Predictions of a model fitted to DFT for materials that may not exist (not calculations)

formula	space group	case	method	remark	result
Rb3Sr2NpO6	C2/m	-	ML-r²SCAN	-	hole mass 26 m_e
SnY2BaSe6 (031)	Pmn21, no. 31	-	ML-r2SCAN+rVV10	-	surface energy 0.6 J/m2
InAsO3	Pnma, no. 62	temperature: 300	ML-r²SCAN	-	mean lattice thermal conductivity with one isotope of each element at 300 K by the Boltzmann equation in r2SCAN 8 W/(m K)
RbBa2I5	P21/c	-	ML-HSE06	-	estimated band gap 4.6 eV
amorphous Zn18As30Te16Se36 (at.%)	-	-	ML-r2SCAN+rVV10	a learned potential made the glass	density 4.9 g/cm³
Li3NbO4	C2/c	-	ML-r²SCAN	-	mean linear thermal expansion at 300 K 20 ppm/K
Mn2USi2 (001)	I4/mmm, no. 139	-	an ML model of the study of adsorption in HSE06 (starting from r2SCAN's structures)	-	adsorption energy of O by HSE06 -2.2 eV
TaAl3Ba3Ge2O14	P321, no. 150	-	ML-G0W0 with spin-orbit coupling	-	estimated band gap 6.7 eV
Bi2CuSbO6	P21/c	Ge on Sb's site	ML-r2SCAN with HSE06 band edges	further charges may be stable	transition level above valence band (0/-1) 0.6 eV
C12H6ZnF2P2O4	C2/c	-	ML-r2SCAN+rVV10	-	mean electron mass 5 m_e
LiF(100) [Fm-3m] on top of CuInSe2(101) [I-42d]	-	-	ML-r2SCAN+rVV10 with HSE06 band edges	-	valence offset (film less substrate) -4.5 eV
Sb4O4BrF3	P21/m, no. 11	-	ML-r2SCAN+rVV10	-	shear modulus 15 GPa
SnInHf2Ge6Se11	I4, no. 79	-	ML-HSE06	-	estimated band gap 0.0 eV
amorphous Si0.87Ta0.13O1.553N0.341	-	-	ML-HSE06	a learned potential made the glass	estimated gap with tail states 3.7 eV
Er2PbSe4	Cmcm, no. 63	-	ML-r2SCAN+rVV10	-	hole mass 0.7 m_e
amorphous (TiO2)0.566(SiO2)0.229(P2O5)0.108(La2O3)0.096	-	-	ML-r2SCAN+rVV10	a learned potential made the glass	density 3.8 g/cm³
WSc7N8 (10-13)	P63/mmc, no. 194	-	ML-r²SCAN	-	surface energy 2.2 J/m2
La in W at 550 K	-	-	ML-r²SCAN	-	free energy of segregation to grain boundaries -2.7 eV
GaN covered by a-Hf2P2O9	-	-	ML-r2SCAN with hybrid band edges	a learned potential made the glass; this method failed a lab check	electron barrier 3.4 eV
CaAg on InP(110)	-	-	ML-r²SCAN	-	interface energy -1.1 J/m²
Si0.84375Ge0.15625/Si0.15625Ge0.84375, coherently strained to (001)-oriented Si	-	-	ML-HSE06 + SOC	this method failed a lab check	hole barrier from the first layer into the second -0.7 eV
Ti2BiKO6 (011)	Cm, no. 8	-	ML-r²SCAN	-	surface energy 0.8 J/m2
PdZrAs (001)	Pmmn, no. 59	-	ML-r²SCAN	-	work function 4.2 eV
Y6Ga2Al	Immm	-	ML-r²SCAN	-	shear modulus 35 GPa